# Surrogate-model predictions for known or invented materials (not first-principles results)

Compound & Symmetry & System & Functional & Remark & Result \\
\hline
cubic SrO(100) covered by tetragonal Ga$_{2}$AsP(100) [zincblende (110)] & - & - & ML-r2SCAN+rVV10 & this method failed a lab check & work of separation 0.63 J/m² \\
Fe$_{3}$N$_{5}$Sr$_{3}$ & P$\bar{1}$ & nitrogen self-interstitial (N$_{i}$) & ML-r2SCAN with HSE06 band edges & further charges may be stable & transition level above valence band (+1/0) 0.61 eV \\
Ti4ZrC5 & I4/m & - & ML-PBEsol & - & energy of formation -0.90 eV per atom \\
MgRu$_{2}$Ta & R$\bar{3}$c & - & ML-r2SCAN+rVV10 & - & bulk modulus 203 GPa \\
Hf$_{2}$O$_{3}$Se & P4/nmm & - & ML-r²SCAN & - & electronic permittivity 6.62 \\
InLi$_{2}$Sn & F$\bar{4}$3m & - & ML-r2SCAN, from the Fermi surface & - & mean plasma frequency 6.04 eV \\
trigonal CaZn$_{2}$As$_{2}$(0001) covered by hexagonal V$_{2}$AlC(10$\bar{1}$0) & - & - & ML-r2SCAN+rVV10 with HSE06 band edges & this method failed a lab check & electron barrier 0.74 eV \\
a-B$_{0.86}$Si$_{0.07}$La$_{0.07}$O$_{1.005}$N$_{0.353}$ & - & - & ML-r2SCAN with HSE06's shift & a learned potential made the glass; this method failed a lab check & predicted Tauc gap 5.43 eV \\